Output of a DFT surrogate for real and hypothetical materials

We ran ML-r²SCAN on Hf3MnIr2 [Cmmm] and found that its elastic shear modulus is 86 GPa.
When Zn4SiS6 [Cc] is calculated with ML-r²SCAN (remark: without LO-TO splitting), the top zone-centre optical mode is 542 cm-1.
When Zr$_{4}$AlC$_{2}$Bi [P$\bar{6}$m2] is calculated with ML-GGA-PBEsol, the elastic shear modulus is 81 GPa.
When amorphous SiO2/HfO2 with an oxide layer of 75% Ce and 25% W is calculated with ML-r²SCAN (remark: a learned potential made the glass; this method failed a lab check; the HfO2 is largely crystalline), the threshold voltage shift is -0.487 V.
When ZrSc$_{5}$C$_{6}$(131) surface [C2/m] is calculated with ML-r²SCAN, the workfunction is 4.04 eV.
We ran ML-r2SCAN+rVV10 with HSE06 band edges on the TlErS$_{2}$ (0001) [R$\bar{3}$m]/SiC (110) [F$\bar{4}$3m] heterointerface (remark: 4f levels left out) and found that its valence-band edge of TlErS$_{2}$ above that of SiC is 1.59 eV.
We ran ML-r²SCAN on Rh in Cu at 850 K and found that its free energy of grain boundary segregation is -0.13 eV.
When amorphous Ni30Fe43B13Zr14 is calculated with ML-r²SCAN (remark: a learned potential made the glass), the material density is 7.64 g/cm3.
When amorphous silicon zirconium oxynitride (Zr/(Si+Zr) = 0.44, N/(N+O) = 0.52) is calculated with ML-r2SCAN+rVV10 (remark: a learned potential made the glass), the elastic modulus (E) is 145 GPa.
We ran ML-r2SCAN+U, with HSE06's ε∞ on LiCu$_{2}$RhTi$_{2}$O$_{8}$ [Imm2] and found that its total (electronic + ionic) dielectric constant is 23.2.
We ran ML-HSE06 + spin-orbit coupling on Al0.9375Ga0.0625Sb/In0.0625Al0.5Ga0.4375Sb on GaSb(110) (remark: this method failed a lab check) and found that its conduction-band edge of In$_{0.0625}$Al$_{0.5}$Ga$_{0.4375}$Sb above that of Al$_{0.9375}$Ga$_{0.0625}$Sb is -0.05 eV.
When CaBeO$_{2}$ [I$\bar{4}$2d] is calculated with ML-HSE, the heat of formation is -2.81 eV/atom.
When a neutral Ba monovacancy in BaPoO$_{3}$ [P2$_{1}$/m] (Ba-rich growth conditions) is calculated with ML-r²SCAN, the E$_{f}$ is 8.83 eV.
When TaB$_{2}$ (10$\bar{1}$2) [P6/mmm] on top of La$_{2}$SiO$_{5}$ (100) [P2$_{1}$/c] is calculated with ML-r2SCAN+rVV10 with HSE06 band edges (remark: this method failed a lab check), the Schottky barrier Φ$_{n}$ is 1.91 eV.
When the (110) surface of TiTc [Pm-3m] is calculated with an ML model of the study of adsorption in HSE06+D4 (starting from r2SCAN's structures), the energy of adsorption of hydrogen from D4-corrected HSE06 is -1.33 eV.
We ran ML-r²SCAN on the (011) surface of Ba2InGaO5 [Imma] and found that its ionization energy is 4.01 eV.